Neural-network predictions for possibly hypothetical materials:

AgIn(GeO3)2 (R-3) was studied in ML-r2SCAN+rVV10, where its mean atomic volume equals 12 Å³ per atom.
K2PaV2O7 (C2/m) was studied in ML-r2SCAN+U, where its energy width of the spin-wave spectrum equals 210 meV.
Zn₃Pt₄Y₂Si (P-4m2) was studied in ML-r2SCAN, where its A_U equals 0.8.
Ta2NbAc6 (C222) was studied in ML-r2SCAN, where its colour parameter L* equals 82.
NaZr6ScTa2MnO21 (P-1) was studied in ML-HSE06, on the structure from r2SCAN, of the electrons alone, at long wavelengths, where its Δn equals 0.13.
Within ML-r2SCAN+rVV10, a Sb(0001)/RuSi(110) stack (remark: this method failed a lab check) is found to have a Young contact angle θ_Y of 0 °.
C₈H₁₁Cl₂O₂CrPd (P-1) was studied in ML-r2SCAN + spin-orbit coupling, where its spin-orbit-induced spin splitting in the conduction band equals 0 meV.
GaTiO₅P (Pnna) was studied in ML-r2SCAN shifted to the HSE06 gap, where its absorption threshold for vertical transitions at α = 10 μm⁻¹ equals 3.8 eV.